About these data: all values are estimated by a machine-learned model of the named method and are neither calculated nor measured. Some random noise has been added.

At the ML-predicted r2SCAN level, the dopant segregation energy (positive if the dopant prefers the semiconductor interior to every interface site) for the Ti_i defect sitting between the TaNi2 (relaxed from COD 1522278) film and the Ge(111) surface (remark: an idealized interface) is -3.11 eV.
In ML-predicted r2SCAN+rVV10, the relaxed film-substrate work of separation associated with a layer of Cr(110) on a substrate of TaC(110) (rock salt structure) with 13.1 O atoms per square nanometre sandwiched between them (remark: this method has passed no lab check, and failed one on pairs that react) is 1.5 J/m2.
The predicted dopant segregation energy for the O_i defect where Mo meets SiGe(001) (remark: an idealized interface), using ML-predicted r2SCAN, is -2.0 eV.
The ML-predicted r2SCAN functional places the work of separation for the Au(001)/Ru-ended caesium chloride-type RuSi(111) boundary decorated with S at a dose of 4.3e14 cm^-2 (remark: not checked against measurements) at 1.1 J/m².
With exchange and correlation described by ML-predicted r2SCAN, the bulk-to-interface segregation energy for Te at a site normally held by Si at the interface of Si(001) with an overlayer of ScPd3 (remark: an idealized interface) is about -2.0 eV.
Using ML-predicted HSE06, we find that the defect-pair binding energy (all species neutral, positive for attraction) for the first-neighbour pair formed by the W-on-Ge substitution and substitutional Ti on the Ge site in Ge is 0.7 eV.
With the ML-predicted r2SCAN functional, the relaxed work of adhesion for GaN(10-10) (wurtzite structure) covered first with B at 3.0 atoms per nm² and then with Ir(111) (remark: not checked against measurements) works out to about 2.48 J/m².
Here the trap binding energy (last interstitial only, all species neutral, positive if trapped) for one Zr atom in an interstitial position attached to a dopant-vacancy complex of composition As2V in Si (Fd-3m) is given by ML-predicted HSE06 as 2.94 eV.
ML-predicted r2SCAN interface segregation energy (referenced to the dopant inside the semiconductor, negative if the best interface site attracts it) for Sn substituting for Si at the plane of contact between Ti2In5 and Si(001) (remark: an idealized interface): -0.77 eV.
